Compound & Space group & System & Functional & Remark & Result \\
\hline
orthorhombic Cu₂MoO₄ & Fddd & Ta_Mo center & ML-r2SCAN with HSE06 band edges & further charges may be stable & charge-state transition level (0/-1) referenced to the VBM 0.63 eV \\
TiCoSb & F-43m & Si on Sb's site & ML-r2SCAN with HSE06 band edges & further charges may be stable & charge-state transition level (0/-1) referenced to the VBM 0.06 eV \\
cubic In₇Si & Im-3m & (3 1 0) facet & ML-RPBE & - & H adsorption energy (RPBE) 0.30 eV \\
TaNb3Ag12O16 & P-1 & - & ML-DFT-HSE06 & - & ε_∞ 5.33 \\
tetragonal SrPtIn₄Si₂ & P4/mmm & - & ML-DFT-r2SCAN & - & modulus of elasticity in shear 29.8 GPa \\
rhombohedral K₃Lu₂Cl₉ & R-3c & - & ML-r2SCAN and r2SCAN+rVV10 & - & ε_∞ 2.73 \\
monoclinic BaLuW₂O₈ & C2/c & - & ML-DFT-r2SCAN & - & incompressibility 113 GPa \\
tetragonal BaSrNbFeO₆ & P4/mmm & - & ML-r2SCAN+U & - & E_f -2.94 eV/atom \\
In₂AsP/a-Nb₀.₆Ge₀.₄O₂.₃ interface & - & - & ML-r2SCAN with hybrid band edges & a learned potential made the glass; this method failed a lab check & CBM of the insulator relative to the semiconductor 1.98 eV \\
ScSnF5 & C2/c & - & ML-r2SCAN and HSE06 & - & ε_∞ 2.60 \\
orthorhombic MnRhSi & Pnma & V_Si⁰ center, Si-rich & ML-DFT-r2SCAN & - & E_form 2.88 eV \\
huntite CaMg₃(CO₃)₄ & - & Hᵢ center, in the growth that favours it most & ML-r2SCAN with HSE06 band edges & further charges may be stable & E_form (E_F at midgap) 1.92 eV \\
monoclinic PtTmTe₄ & C2/m & - & ML-r2SCAN+rVV10 & - & ω_p 3.54 eV \\
rhombohedral Mg₁₃Ge₁₄O₄₂ & R-3 & - & ML-r2SCAN+U & - & modulus of elasticity in shear 99 GPa \\
Pr8Ge4SeS3O16 & P-1 & at 300 K & ML-DFT-r2SCAN & - & isotopically pure κ_ph 1.52 W m-1 K-1 \\
monoclinic BaBiCuTe₃ & P2₁/m & V_Te⁰ center, Te-rich & ML-DFT-r2SCAN & - & E_form 1.92 eV \\
rhombohedral InZr₂(AsO₄)₃ & R-3c & - & ML-DFT-r2SCAN & without LO-TO splitting & maximum zone-center phonon frequency (no LO-TO splitting) 992 cm⁻¹ \\
triclinic Cu₂₀CrO₁₂(AsO₄)₇ & P1 & (0 0 1) facet & ML-r2SCAN+U & - & valence band maximum below the vacuum level 6.63 eV \\
orthorhombic Fe₅RhAs₃ & Amm2 & - & ML-DFT-r2SCAN & - & predicted band gap E_g 0.00 eV \\
Ni2IrPd & R-3m & (0001) surface & ML-DFT-r2SCAN & - & vacuum work function 4.86 eV \\
hexagonal Fr₂Rb₂HgWS₄ & P-6m2 & - & ML-DFT-r2SCAN & without LO-TO splitting & maximum zone-center phonon frequency (no LO-TO splitting) 441 cm⁻¹ \\
interface between Ag and a-SiO₂ & - & - & ML-DFT-r2SCAN & a learned potential made the glass & unrelaxed work of separation 0.19 J m⁻² \\
LaB2O4Cl & P-1 & - & ML-r2SCAN+rVV10 & without LO-TO splitting & maximum zone-center phonon frequency (no LO-TO splitting) 1471 cm⁻¹ \\
tetragonal PrSrPd₆ & P4/mmm & - & ML-DFT-r2SCAN & 4f levels left out & predicted band gap E_g 0.00 eV \\